Within ML-r²SCAN+U+rVV10, Ni3IrO5 (nickel iridium oxide) (C2/c, no. 15) is found to have an estimated bandgap energy of 0.06 eV.